Crystal, Theory, Remark, Effective workfunction Φ_eff [eV]
HfSi on amorphous ZrO2, ML-r2SCAN, a learned potential made the glass; this method failed a lab check, 3.8